Formula & Symmetry & Theory & Resistivity ρ at 300 K [μΩ·cm] \\
\hline
tetragonal Er-Co-Lu compound ErCo2Lu2 & I4/mmm & ML-r²SCAN & 26.9 \\
orthorhombic Nb-Ga-Pd-Pb compound Nb7Ga7PdPb2 & Cmcm & ML-r²SCAN & 72 \\
orthorhombic CaNi2P4 (calcium nickel phosphide) & Fddd & ML-r²SCAN & 43.9 \\
hexagonal Ca2AgGe3 (calcium silver germanide) & P6/mmm & ML-PBEsol + spin-orbit coupling & 43.4 \\
orthorhombic LiSc3Mo2N4 (lithium scandium molybdenum nitride) & Pnnm & ML-r²SCAN & 35.3 \\
BaAuSn3 & I4mm & ML-r²SCAN & 20.8 \\
tetragonal Au-Sr compound AuSr4 & I4/mmm & ML-r²SCAN & 24.3 \\
triclinic SiNi3Pt7Au & P1 & ML-r²SCAN & 27.1 \\
orthorhombic Hf-Ni-Au compound Hf2Ni3Au & Amm2 & ML-r²SCAN & 23.9 \\
tetragonal YN2Sn2 & I4/mmm & ML-r²SCAN & 26.2 \\
orthorhombic La-Mg-In-Sn compound LaMgInSn & Pmmm & ML-r²SCAN & 19.2 \\
orthorhombic Th2TiN (thorium titanium nitride) & Immm & ML-r²SCAN & 35.8 \\
rhombohedral FeNi4Si2 (iron nickel silicide) & R-3m & ML-GGA-PBEsol & 17.2 \\
triclinic Ba-Hg compound BaHg & P-1 & ML-GGA-PBEsol & 80 \\
orthorhombic Mg-Pd-Au compound MgPd8Au2 & Amm2 & ML-r²SCAN & 13.9 \\
trigonal palladium diselenide (PdSe2) & P-3m1 & ML-PBEsol + spin-orbit coupling & 28.9 \\
orthorhombic Zn2In8Co2NiSn2 & Pnnm & ML-r²SCAN & 33.0 \\
hexagonal Ba-Sn compound BaSn5 & P6/mmm & ML-r²SCAN & 33.4 \\
rhombohedral Pd3Th2Se2 (palladium thorium selenide) & R-3m & ML-r²SCAN & 74 \\
cubic La-Pd-Mg compound LaPdMg & P2_13 & ML-r²SCAN & 83 \\
tetragonal LaGa5Ni2B3Ru12 & I-4m2 & ML-r²SCAN & 67 \\
orthorhombic Sr-Zn-Ga-Ag compound Sr5ZnGa4Ag4 & Fmm2 & ML-GGA-PBEsol & 58 \\
tetragonal Y-Mg-In compound YMg4In2 & P4_2/mnm & ML-PBEsol + spin-orbit coupling & 29.0 \\
monoclinic Gd3Hf2As4 (gadolinium hafnium arsenide) & C2/m & ML-GGA-PBEsol & 68 \\
orthorhombic Ba8Si5P5Pd10 & Cmcm & ML-GGA-PBEsol & 87 \\
KFe3Au2 & P6/mmm & ML-r²SCAN & 24.1 \\
tetragonal Hf5Sc7SbAs7 & P4/nmm & ML-r²SCAN & 34.8 \\
Ti2Tl2N & Pmma & ML-r²SCAN & 36.4 \\
DyMgIn & P-62m & ML-r²SCAN & 35.6 \\
tetragonal Fe3Co2B3 (iron cobalt boride) & I-42m & ML-PBEsol + spin-orbit coupling & 38.3 \\
orthorhombic Ta-Au-Al compound TaAu4Al & Cmmm & ML-r²SCAN & 21.0 \\
orthorhombic LiYB (lithium yttrium boride) & Cmcm & ML-GGA-PBEsol & 26.0 \\